Machine-learning estimates, not calculations

Cs2TeBr6(100) covered by LiCl(100) / ML-r2SCAN+rVV10 / work of separation W_sep 0.16 J/m²
AlP(110) covered by PtTe2(0001) / ML-r2SCAN+rVV10 (remark: this method failed a lab check: work of separation) / work of separation W_sep 0.38 J/m²
Fm-3m Ir(111) on Cmcm ZrSi2(021) / ML-r2SCAN+rVV10 / work of separation W_sep 4.89 J/m²
LaZn(110) covered by Ta6S(100) / ML-r2SCAN+rVV10 / work of separation W_sep 2.63 J/m²
TlInTe2(100) covered by PtGe2(110) / ML-r2SCAN+rVV10 (remark: this method failed a lab check: work of separation) / work of separation W_sep 0.57 J/m²
CdCl2(0001) covered by BaPd(111) / ML-r2SCAN+rVV10 (remark: this method failed a lab check: work of separation) / work of separation W_sep 0.4 J/m²
Pd3Sn(111) covered by NiTe2(0001) / ML-r2SCAN+rVV10 / work of separation W_sep 1.45 J/m²
Cmcm HfSi2(001) on Fd-3m LaMg2(110) / ML-r2SCAN+rVV10 / work of separation W_sep 2.33 J/m²